Properties predicted by machine learning (not calculations)

compound & symmetry & case & theory & remark & result \\
\hline
Y₂O₃ & P3̄m1, #164 & Mg-for-Y substitution & ML-HSE06 & further charges may be stable & ε(0/−) − Ev 0.67 eV \\
YGaO3/CaHf0.5Ti0.5O3 on KTa0.5Nb0.5O3(001) & - & - & an ML model of a dielectric-dependent hybrid + spin-orbit coupling & this method failed a lab check & valence band step from CaHf₀.₅Ti₀.₅O₃ to YGaO₃ 0.13 eV \\
K4Rb2Hg6Te6S3 & I222 & at 300 K & ML-r²SCAN+rVV10 & - & κ_lat without phonon-isotope scattering 0.298 W m-1 K-1 \\
MnSi–GaN(101̄0) interface & - & - & ML-r²SCAN & - & interface energy 2.59 J/m2 \\
NiP₃–Si(111) interface & - & - & ML-r²SCAN with HSE06 band edges & this method failed a lab check & n-type Schottky barrier 0.36 eV \\
Hg0.0625Mg0.9375Se/ZnTe on GaSb(001) & - & - & ML-HSE06 + spin-orbit coupling & this method failed a lab check & conduction band step from Hg₀.₀₆₂₅Mg₀.₉₃₇₅Se to ZnTe 0.55 eV \\
TiAuBe₂ & P2/m, #10 & - & ML-r²SCAN, quasi-harmonic to first order & - & r2SCAN-calculated average linear thermal expansivity at room temperature 10.5 ppm/K \\
YWN3 & Pm & - & ML-r²SCAN & - & ΔHf -1.16 eV atom⁻¹ \\
HfGe–O-terminated diamond(111) interface & - & - & ML-r²SCAN with HSE06 band edges & this method failed a lab check & n-type Schottky barrier 3.40 eV \\
CsNaTe & P4/nmm & Ba on Cs's site & ML-HSE06 & further charges may be stable & ε(+/0) − Ev 2.88 eV \\
TiHg₂S₄ & Fd3̄m, #227 & neutral vacant Ti site, μ_Ti at the Ti-rich limit & ML-r²SCAN & - & formation enthalpy 6.09 eV \\
melt-quenched amorphous Si₂₄.₂Al₁₃.₆O₄₉.₂N₁₃.₁ & - & - & an ML model of a learned potential & - & ρ 2.61 g/cm^3 \\